These calculated values have been blurred a little, so none is exact

{"formula": "polar orthorhombic HfO2", "case": "Sc_Hf-Ti_Hf complex", "xc": "approximate HSE06", "binding energy associated with Sc_Hf(-1) + Ti_Hf(0) → Sc_Hf–Ti_Hf(-1) [eV]": 0.49}
{"formula": "LiTaO3", "case": "0 state of Pd(i), rhombohedral", "xc": "approximate r2SCAN", "remark": "In r2SCAN a form with the displaced host atom further from the guest, or the host further rearranged, lies up to 0.4 eV below the lowest compact form", "migration barrier (within the (0 0 1) plane) [eV]": 0.45}
{"formula": "La2O3", "sg": "P-3m1", "case": "N migration by the vacancy mechanism, hexagonal, on O's site, paired with a vacancy of O, charge -1", "xc": "approximate HSE06", "remark": "At the highest saddle the closed shell isn't the lowest electronic state", "migration enthalpy (within the (0 0 1) plane) [eV]": 2.56}
{"formula": "HfZrO4", "sg": "Pc", "case": "Al on Zr's site next to Ga on Hf's site, an ordered alloy", "xc": "approximate HSE06", "remark": "the host may rearrange around Al_Zr–Ga_Hf(0)", "transition level above valence band (0/-2) [eV]": 1.44}
{"formula": "wurtzite BeO", "case": "vacant O site and the V_O defect side by side", "xc": "approximate HSE06", "binding energy (attraction positive) for v_O(-2) + v_O(0) → v_O–v_O(-2) [eV]": 1.1}
{"formula": "C", "sg": "Fd-3m", "case": "S on C's site next to Sn on C's site", "xc": "approximate HSE06", "remark": "S_C–Sn_C(-1) has rearranged away from the named sites; the host may rearrange around S_C–Sn_C(-1); S_C–Sn_C(-1) may not be converged; S_C–Sn_C(-2) has rearranged away from the named sites; the host may rearrange around S_C–Sn_C(-2); S_C–Sn_C(-2) may not be converged", "location of ε(-1/-2) above the valence band edge [eV]": 5.09}
{"formula": "α-Al2O3", "case": "nearest-neighbor pair of Zn at an Al site and C at an Al site", "xc": "approximate HSE06", "remark": "C_Al–Zn_Al(-3) has rearranged away from the named sites; the host may rearrange around C_Al–Zn_Al(-3); the host may rearrange around C_Al(-2)", "energy lowering upon pairing, C_Al(-2) + Zn_Al(-1) → C_Al–Zn_Al(-3) [eV]": 0.65}
{"formula": "β-Ga2O3", "sg": "C2/m", "case": "complex of Al substituting for Ga and a C atom occupying an O site", "xc": "approximate HSE06", "binding energy in the neutral charge state [eV]": -0.48}
{"formula": "TiO2", "case": "+3 state of the Mn interstitial, rutile, unpaired electrons: 4", "xc": "approximate r2SCAN", "migration barrier (along [0 0 1]) [eV]": 0.3}
{"formula": "wurtzite GaN", "case": "Ga vacancy beside a F_N substitution", "xc": "approximate HSE06", "position of the 0/-1 level above the VBM [eV]": 1.37}
{"formula": "rutile GeO2", "sg": "P42/mnm", "case": "F on O's site next to a vacancy of Ge", "xc": "approximate HSE06", "remark": "the host may rearrange around F_O–v_Ge(0); F_O–v_Ge can rearrange into a lower defect", "E(0/-2) − E_VBM [eV]": 1.55}
{"formula": "α-quartz SiO2", "case": "F substituting for O in the first coordination shell of C occupying one O site", "xc": "approximate HSE06", "remark": "C_O–F_O(+1) has rearranged away from the named sites; C_O–F_O(0) has rearranged away from the named sites", "position of the +1/0 level above the VBM [eV]": 1.1}